Estimates, from a fitted model

compound | ML-estimated mean atomic volume [Å³]
PH₆C₅N₃O₂ 10.38
Ba₄Sb₃ 40.4
Au₂N₁₁H₃ 12.74
Lu4BCl6 23.9
Fe₃SiTe₂ (space group No. 194) 18.16
Pr₆ClN₃O₄ (space group No. 62) 17.73
Rb₄H₃Se₃FO₁₂ (space group No. 15) 16.38
LuSi₂O 16.17
Rb3Y2AgSe12 29.3
Nd₂NiMnO₆ 11.34
Na8Al1.9Ga0.1O7 (space group P21/c) 13.44
K₄Si₉O₉ 17.28
Ni₃CaO₃F₃ 10.77
Pb3SBrCl3 27.3
RbCuS4 23.9
Sm4Ge2S3O7 15.78
ErCuRu₂BrO₆ 13.85
Ba₂Pd(OBr)₂ 22.9
Mn0.94Mg0.06Zn3 14.45
KCoGeO₄ 14.24
Ba₃OSe₂ 30.8
Sr4MoAs4O 25.9
LuSn₃ 24.9
GdPb₂ 28.4
DyMgPd (space group No. 189) 21.5
SnH₂P₂O₇ 12.53
Rb₇Ga₅O₂ 31.3
Cu3NiAg5F13 12.57
O₈PrRbSe₂ 15.38
YbBNi₃ 11.91
Cs₂MoC₃SN₃ 23.3
Rb2Ca3P4O14 15.00